Properties predicted by machine learning for known or invented materials (not simulated directly)

Within ML-r2SCAN+rVV10, Si12H20Ge2O2 (space group P2_1/c) is found to have an average electron effective mass of 1.33 m_0. Cs7VCd2Fe3Br22 (space group P2_1) was studied in ML-r2SCAN+U+rVV10, where its average electron effective mass equals 19.4 m_0. Within ML-DFT (r2SCAN), BaGeIrO6 (space group P-31c) is found to have an average electron effective mass of 2.9 m_0. Within ML-r2SCAN+rVV10, K3NaBe2Cl8 (space group P-3m1) is found to have an average electron effective mass of 0.45 m_0. Within ML-r2SCAN+rVV10, Sr3Sb2Te2O4 (space group R-3m) is found to have an average electron effective mass of 0.44 m_0. RhSnFeO4 (space group R3) was studied in ML-r2SCAN+U, where its average electron effective mass equals 5.6 m_0. β-YbBO3 was studied in ML-DFT (r2SCAN), where its average electron effective mass equals 24.3 m_0. SiBrF3 (space group Cmmm) was studied in ML-r2SCAN+rVV10, where its average electron effective mass equals 0.61 m_0.